Approximate values from a learned model for real and hypothetical materials (not simulated directly).

Task: estimate the ML-r2SCAN+rVV10 with HSE06 band edges result for the Ag(100)/CaSO4(001) interface (remark: this method failed a lab check).
Answer: barrier height Φ_Bn 3.66 eV

Q: What does ML-r2SCAN+rVV10 with HSE06 band edges give for the TiSi2(111) [Fddd]/LaBO3(011) interface, lattice match 2 (remark: this method failed a lab check)?
A: The barrier height Φ_Bn is 3.55 eV.

Q: What does ML-r2SCAN+rVV10 with HSE06 band edges give for the Sn(110)/Ba3TiS5(001) interface (remark: this method failed a lab check)?
A: The barrier height Φ_Bn is 0.76 eV.

Q: What does ML-r2SCAN+rVV10 with HSE06 band edges give for the LuPd(111)/Ca2Si(001) interface (remark: this method failed a lab check)?
A: The barrier height Φ_Bn is 0.58 eV.

Task: estimate the ML-r2SCAN+rVV10 with HSE06 band edges result for the LiGa(110)/Ca3SnO(110) interface (remark: this method failed a lab check).
Answer: barrier height Φ_Bn 0.63 eV

Q: What does ML-r2SCAN+rVV10 with HSE06 band edges give for the ZrRh3(111)/Y2Si2O7(110) interface (remark: this method failed a lab check)?
A: The barrier height Φ_Bn is 2.31 eV.

Q: What does ML-r2SCAN+rVV10 with HSE06 band edges give for the MoB(001)/Ca3V2O8(100) interface (remark: this method failed a lab check)?
A: The barrier height Φ_Bn is 0.89 eV.

Task: estimate the ML-r2SCAN+rVV10 with HSE06 band edges result for P-6m2 WC(11-20) on R-3m Cs2O(0001) (remark: this method failed a lab check).
Answer: barrier height Φ_Bn 1.69 eV

Task: estimate the ML-r2SCAN+rVV10 with HSE06 band edges result for the Al(111)/YF3(010) interface (remark: this method failed a lab check).
Answer: barrier height Φ_Bn 2.99 eV

Q: What does ML-r2SCAN+rVV10 with HSE06 band edges give for the LaSe(100)/Sr3Ti2O7(001) interface (remark: this method failed a lab check)?
A: The barrier height Φ_Bn is 0.06 eV.

Task: estimate the ML-r2SCAN+rVV10 with HSE06 band edges result for the VIr3(110)/polar orthorhombic ZrO2(110) interface (remark: this method failed a lab check).
Answer: barrier height Φ_Bn 1.93 eV

Q: What does ML-r2SCAN+rVV10 with HSE06 band edges give for the ThSe(100)/K2O(110) interface (remark: this method failed a lab check)?
A: The barrier height Φ_Bn is 0.22 eV.